Estimates from a network trained on simulations (not calculations).

compound & space group & system & theory & remark & result \\
\hline
La4Ga3AgSn & P-62m & - & ML-r²SCAN & - & plasma frequency 2.05 eV \\
TiN (001)/Ta2O5 (111) (B-type pentoxide type) interface & - & - & ML-r2SCAN+rVV10 with HSE06 band edges & - & E_c − E_F at the interface 0.61 eV \\
MgZn2HgGeS5 & I-4m2 & - & ML-r2SCAN+rVV10 & - & r2SCAN-BTE orientationally averaged lattice thermal conductivity at 300 K in the isotopically pure limit 2.24 W/(m K) \\
LaSiGePd5 & C2/m & - & ML-r²SCAN & - & modulus of rigidity 40.7 GPa \\
amorphous Si31.3La5.1O50.2N13.4 & - & - & ML-r2SCAN+rVV10 & a learned potential made the glass & Young modulus 93 GPa \\
β-magnesium pyrovanadate & - & Va_O & ML-DD-RSH-CAM & further charges may be stable & E(+/0) - E_VBM 4.81 eV \\
CaTiSiO5 (calcium titanium silicate) & I4/mcm & - & ML-r²SCAN & - & static ε_r 31.3 \\
TiB on In2AsP(001) & - & - & ML-r²SCAN & - & interface energy per unit area 0.80 J m⁻² \\
BaAu5Cd & I-4m2 & (001) surface & ML-RPBE & - & energy of nitrogen adsorption with the revised Perdew–Burke–Ernzerhof (RPBE) functional 2.05 eV \\
Ti3FeNiAu3 & P4/mmm & - & ML-r²SCAN & - & plasma frequency 3.74 eV \\
amorphous Co71Nb16Bi13 oxide & - & - & ML-r²SCAN & a learned potential made the glass & static dielectric constant 18.1 \\
β-Ga1.25Al0.75O3/β-Al0.25In0.5Ga1.25O3 heterostructure on β-Al0.25Ga1.75O3(−201) & - & - & an ML model of a dielectric-dependent hybrid+SOC & this method failed a lab check & valence band step from β-Al0.25In0.5Ga1.25O3 to β-Al0.75Ga1.25O3 -0.49 eV \\
Cs4Sn2Te3S3 & P2_1/c & - & ML-r2SCAN and r2SCAN+rVV10 & - & static ε_r 8.0 \\
Ca3B2N4 & R-3m & - & ML-HSE & - & predicted energy gap 3.61 eV \\
Mg3Pt4O11 & P-1 & - & ML-r²SCAN & - & CBM effective mass 2.19 m₀ \\
(110)-oriented Ba2GeSiP4 surface & Cmc2_1 & - & ML-r²SCAN & - & VBM depth below vacuum 3.34 eV \\